Estimated by a model fitted to DFT

ML-estimated r2SCAN+rVV10 predicts that a film of monoclinic ZrSe3(001) on hexagonal AlN(11-20) has a work per unit area to separate the interface into two free surfaces of 0.43 J m⁻².